Surrogate-model predictions

## monoclinic hafnium(IV) oxide, O_i-P_Hf pair
surrogate hybrid DFT (HSE06) results
binding energy Eb for P_Hf³⁻ + O_i²⁻ -> (P_Hf-O_i)⁵⁻ (energy released on pairing): -0.51 eV

## 4H-carborundum (space group P63mc, no. 186), Sb_Si-F_Si pair
ML-hybrid DFT (HSE06) results
binding energy Eb for neutral defects (energy released on pairing): 2.29 eV